ML-r²SCAN with hybrid band edges gives an a-La0.8Sc0.2O1.5/Si gate stack (remark: a learned potential made the glass; this method failed a lab check) a CBO (La0.8Sc0.2O1.5 − Si) of 1.83 eV.